{"compound": "BeAlAsS", "space_group": "P3m1", "system": "In on Be's site", "method": "an ML model of the study of a defect (r2SCAN, against HSE06's band edges, with one trapped carrier's self-interaction removed)", "remark": "further charges may be stable", "E_f(defect) at EF = (EV + EC)/2 for the most favorable chemical potentials [eV]": 0.68}
{"compound": "tetragonal germanium disulfide (GeS2)", "space_group": "No. 122", "system": "F in an interstitial position (F(i))", "method": "an ML model of the study of a defect (r2SCAN+rVV10, against HSE06's band edges)", "remark": "further charges may be stable", "E_f(defect) at EF = (EV + EC)/2 for the most favorable chemical potentials [eV]": 1.11}
{"compound": "triclinic Sr7CaAs4O12F4", "space_group": "No. 2", "system": "Cl atom occupying a F lattice site (ClF), in the growth regime where the defect forms most readily", "method": "ML-r2SCAN with HSE06 band edges", "remark": "further charges may be stable", "E_form (EF at midgap) [eV]": 1.14}
{"compound": "cubic Cu3PaSe4", "space_group": "No. 215", "system": "Cu vacancy (VCu), in the growth regime where the defect forms most readily", "method": "ML-r2SCAN with HSE06 band edges", "remark": "further charges may be stable", "E_form (EF at midgap) [eV]": -0.12}
{"compound": "monoclinic PbSnP4N8", "space_group": "No. 8", "system": "C atom occupying a P lattice site (CP)", "method": "an ML model of the study of a defect (r2SCAN+rVV10, against HSE06's band edges, with one trapped carrier's self-interaction removed)", "remark": "further charges may be stable", "E_f(defect) at EF = (EV + EC)/2 for the most favorable chemical potentials [eV]": 2.49}
{"compound": "orthorhombic HgSc2O4", "space_group": "No. 63", "system": "O vacancy (VO), in the growth regime where the defect forms most readily", "method": "ML-r2SCAN with HSE06 band edges", "remark": "further charges may be stable", "E_form (EF at midgap) [eV]": 1.44}
{"compound": "cubic ZnBe3Se4", "space_group": "No. 215", "system": "Co atom occupying a Be lattice site (CoBe), in the growth regime where the defect forms most readily", "method": "ML-r2SCAN with HSE06 band edges", "remark": "further charges may be stable", "E_form (EF at midgap) [eV]": 0.26}
{"compound": "monoclinic germanium diselenide (GeSe2)", "space_group": "No. 14", "system": "B atom occupying a Ge lattice site (BGe)", "method": "an ML model of the study of a defect (r2SCAN+rVV10, against HSE06's band edges, with one trapped carrier's self-interaction removed)", "remark": "further charges may be stable", "E_f(defect) at EF = (EV + EC)/2 for the most favorable chemical potentials [eV]": 0.55}
{"compound": "monoclinic ordered MgTe0.5Se0.5", "space_group": "No. 8", "system": "Br atom occupying a Se lattice site (BrSe), in the growth regime where the defect forms most readily", "method": "ML-r2SCAN+rVV10 with HSE06 band edges", "remark": "further charges may be stable", "E_form (EF at midgap) [eV]": -0.02}
{"compound": "Cs4ZnAs2", "space_group": "R-3m", "system": "interstitial H, in the growth that favours it most", "method": "ML-r2SCAN+rVV10 with HSE06 band edges", "remark": "further charges may be stable", "E_form (EF at midgap) [eV]": 0.82}
{"compound": "tetragonal lithium uranate (Li2UO4)", "space_group": "No. 139", "system": "Li interstitial (Li(i)), in the growth regime where the defect forms most readily", "method": "ML-r2SCAN with HSE06 band edges", "remark": "further charges may be stable", "E_form (EF at midgap) [eV]": -0.27}
{"compound": "rhombohedral RbPt2S3", "space_group": "No. 166", "system": "H in an interstitial position (H(i)), in the growth regime where the defect forms most readily", "method": "ML-r2SCAN with HSE06 band edges", "remark": "further charges may be stable", "E_form (EF at midgap) [eV]": 1.52}
{"compound": "triclinic aluminum tantalate (AlTaO4)", "space_group": "No. 2", "system": "S atom occupying an O lattice site (SO), in the growth regime where the defect forms most readily", "method": "ML-r2SCAN with HSE06 band edges", "remark": "further charges may be stable", "E_form (EF at midgap) [eV]": 1.71}
{"compound": "GaTeSe2", "space_group": "Pm", "system": "Ga vacancy, in the growth that favours it most", "method": "ML-r2SCAN with HSE06 band edges", "remark": "further charges may be stable", "E_form (EF at midgap) [eV]": 0.70}
{"compound": "cubic Ca3GeO", "space_group": "No. 221", "system": "S atom occupying a Ge lattice site (SGe), in the growth regime where the defect forms most readily", "method": "ML-r2SCAN with HSE06 band edges", "remark": "further charges may be stable", "E_form (EF at midgap) [eV]": 1.63}
{"compound": "orthorhombic La3TaO7", "space_group": "No. 63", "system": "Fe atom occupying a Ta lattice site (FeTa)", "method": "an ML model of the study of a defect (r2SCAN, against HSE06's band edges)", "remark": "further charges may be stable", "E_f(defect) at EF = (EV + EC)/2 for the most favorable chemical potentials [eV]": -0.27}